ML estimates (not calculations):

a-Ta0.51Al0.25Si0.24OxNy (N/(N+O) = 0.4) was studied in ML-r²SCAN (remark: a learned potential made the glass), where its predicted bandgap with tail states equals 2.51 eV.
a-Ge0.56Ti0.3Al0.14OxNy (N/(N+O) = 0.37) was studied in ML-r²SCAN (remark: a learned potential made the glass), where its predicted bandgap with tail states equals 2.20 eV.
Within ML-r2SCAN+D3, a-Ga7Ge4Se58Si31 (remark: a learned potential made the glass) is found to have a predicted gap without tail states of 2.06 eV.
Within ML-r2SCAN+D3, amorphous As21Ge9Se70 (remark: a learned potential made the glass) is found to have a predicted gap without tail states of 1.73 eV.
Within ML-r²SCAN, amorphous Sc51Si41Ti8 oxynitride with 19% N (remark: a learned potential made the glass) is found to have a predicted bandgap with tail states of 2.77 eV.
Within ML-r²SCAN, a-Al0.46La0.31Si0.2Ti0.03O1.615 (remark: a learned potential made the glass) is found to have a predicted bandgap with tail states of 3.89 eV.
a-Mg0.62Al0.3Si0.08O1.23 was studied in ML-HSE (remark: a learned potential made the glass), where its predicted bandgap with tail states equals 4.70 eV.
Within ML-HSE, a-S46Se18Si36 (remark: a learned potential made the glass) is found to have a predicted gap without tail states of 3.41 eV.